Properties predicted by machine learning.

ML-r²SCAN+rVV10 run on Y₅In₂O₂ [Imma] (remark: without LO-TO splitting) finished: ω_max(Γ) = 428 cm^-1
ML-r²SCAN with HSE06 band edges run on Bi₂(SeO₄)(TeO₃)₂ [C2/c], Te monovacancy (VTe), in the growth limit that most favours this defect (remark: further charges may be stable) finished: energy of defect formation with the Fermi level at the gap centre = 3.46 eV
ML-r²SCAN+rVV10 run on a-Ge₄₈Sb₁₄Te₂₅Ni₁₃ (remark: a learned potential made the glass) finished: formation energy relative to the pure elements = 0.04 eV per atom
ML-r²SCAN+rVV10 with HSE06 band edges run on MgO (100)/SnO₂ (100) heterointerface, lattice match 2 finished: valence-band offset (film minus the substrate) = 0.69 eV
ML-r²SCAN+rVV10 run on NbV₃C₂ [Pma2] finished: K0 = 250 GPa
ML-r²SCAN+rVV10 with HSE06 band edges run on Bi (0001) on molybdite-type MoO₃ (100) finished: φBn = 0.43 eV
an ML model of a dielectric-dependent hybrid+SOC run on KNbO₃/Ba₀.₅Ca₀.₅Zr₀.₂₅Hf₀.₇₅O₃ heterojunction, strained to LaInO₃ (001) (remark: this method failed a lab check) finished: valence-band offset (first layer minus the second layer) = 0.66 eV
ML-r²SCAN+rVV10, from the Fermi surface run on Ca₂Th₉Fe₆Mo₃N₈ [P4̄m2] finished: average plasma frequency = 2.18 eV